kesterite Ag₂ZnSiSe₄, Al_Si defect by ML-r2SCAN with HSE06 band edges (remark: further charges may be stable) => (+/0) thermodynamic transition level above the valence band edge 0.03 eV
Cr solute in Cu at 400 K by ML-DFT (r2SCAN) => Gibbs free energy of grain boundary segregation -0.32 eV
interface between Ag(001) and Cu₂O(111) by ML-r2SCAN+rVV10 (remark: this method failed a lab check) => interfacial cleavage energy 1.61 J m-2
Cu(100)/ML GeS contact by ML-r2SCAN+rVV10 => work of separation without relaxation 1.27 J m-2